Machine-learning estimates.

[ML-r2SCAN and HSE06] Er2S4Sr [Pnma]: sub-bandgap reflectance = 0.155
[ML-HSE06] BaCsPS4 [R3]: sub-bandgap reflectance = 0.102
[ML-r²SCAN] BrK2Sb7 [P213]: sub-bandgap reflectance = 0.253
[ML-HSE06] KScO2 [R-3m]: sub-bandgap reflectance = 0.089
[ML-HSE06] Bi4FK5O16Si4 [I-4]: sub-bandgap reflectance = 0.079
[ML-HSE06] Cs12Cu5O24V6 [C2/m]: sub-bandgap reflectance = 0.077
[ML-HSE06] C13H9MnNO5 [Imma]: sub-bandgap reflectance = 0.068
[ML-HSE06] HfMoO4 [P-4m2]: sub-bandgap reflectance = 0.166
[ML-HSE06] Ge2N6Sr5 [C2/c]: sub-bandgap reflectance = 0.143
[ML-r2SCAN and HSE06] O2SY2 [Ia-3]: sub-bandgap reflectance = 0.123
[ML-r²SCAN] Na9Sb4Tl3 [C2]: sub-bandgap reflectance = 0.328
[ML-r²SCAN] Sc2Mo3O12 [Pbcn]: sub-bandgap reflectance = 0.080
[ML-r²SCAN] CsGd2Mo4NaO16 [R3]: sub-bandgap reflectance = 0.090
[ML-r2SCAN+U and HSE06] CoF6MgSr [C2/c]: sub-bandgap reflectance = 0.0318
[ML-r²SCAN] Mg4Co2TiO8 [I4/mmm]: sub-bandgap reflectance = 0.123
[ML-HSE06] CsGdNiSe3 [Cmcm]: sub-bandgap reflectance = 0.164